Estimated by a model fitted to DFT

compound  system  functional  pairing energy for neutral defects (isolated defects minus complex) [eV]
low quartz (SiO2)  Si-on-O antisite defect paired with a Br-for-O substitution  ML-predicted HSE  2.92
m-HfO2  Sr-for-Hf substitution paired with a Ba-for-Hf substitution  ML-HSE  1.71